Estimated by a model fitted to DFT

Crystal, Space group, Case, Method, Result
β-Ga2O3, C2/m, nearest-neighbor pair of Sc at a Ga site and Na on the Ga site, ML-HSE06, binding energy of the complex formed via Na_Ga(-1) + Sc_Ga(0) → Na_Ga–Sc_Ga(-1) 0.1 eV
wurtzite GaN, -, F on N's site next to La on Ga's site, ML-HSE06, binding energy (positive if they attract) (Fermi level at the conduction band's bottom) 1.1 eV
corundum (Al2O3), -, complex of a single Sr atom replacing Al and a single P atom replacing Al at nearest-neighbour separation, ML-estimated HSE06, binding energy evaluated at mid-gap 1.35 eV
beta-Si3N4, -, vacancy left by a missing N atom in the first coordination shell of Cd on the Si sublattice, ML-estimated HSE06, binding energy (positive if they attract) (between neutral defects) 5.16 eV
3C-SiC, F-43m, Al on Si's site next to Ni on C's site, ML-estimated HSE06, charge-conserving binding energy for Al_Si(-1) + Ni_C(0) → Al_Si–Ni_C(-1) 0.32 eV
polar orthorhombic HfO2, -, Y_Hf-Na_i pair, ML-estimated HSE06, binding energy for Y_Hf(-1) + Na_i(+1) → Y_Hf–Na_i(0) 0.26 eV
"crystalline InGaZnO4, with Ga and Zn ordered in rows", -, Hf_Zn-P_Ga pair, ML-HSE06, binding energy of the pair in charge state +4 -0.91 eV
hexagonal La2O3, P-3m1, Mo_La substitutional defect with interstitial Co as its nearest neighbour, ML-estimated HSE06, E_B (neutral) 0.98 eV
Si-I, -, complex of interstitial F and interstitial vanadium, ML-estimated HSE06, "complex binding energy (F_i^1- + vanadium_i^1+ ⇌ (F_i–vanadium_i)^0, isolated defects minus complex) 1.31 eV"
monoclinic ZrO2, -, Sn on Zr's site next to a vacancy of O, estimated HSE06, binding energy (positive if they attract) (between neutral defects) 1.98 eV
α-quartz SiO2, P3221, C_Si-Zn_Si complex, ML-predicted HSE06, binding energy (positive if they attract) (between neutral defects) 1.32 eV
bixbyite Sc2O3, -, Hf occupying one Sc site with substitutional N on the O site as its nearest neighbour, estimated HSE06, complex binding energy with E_F at mid-gap 0.61 eV
zinc-blende GaP, F-43m, Hf substituting for Ga as a nearest neighbour of a single C interstitial, ML-HSE06, energy released by the reaction Hf_Ga(+1) + C_i(-2) → Hf_Ga–C_i(-1) 1.46 eV
rutile GeO2, -, Cu atom at an interstitial site beside Ag in place of one Ge atom, estimated HSE06, "complex binding energy, Ag_Ge(0) + Cu_i(+2) → Ag_Ge–Cu_i(+2) 1.1 eV"
litharge-type SnO, -, complex of a P_O substitution and a N atom at an interstitial site, ML-estimated HSE06, pair binding energy (P_O(-1) + N_i(+1) + 2 h⁺ → P_O–N_i(+2)) 0.97 eV
zinc-blende InP, F-43m, first-neighbour pair formed by Be at a site normally held by In and C at a site normally held by P, surrogate HSE06, association energy for Be_In(-1) + C_P(-1) + 4 h⁺ → Be_In–C_P(+2) 0.4 eV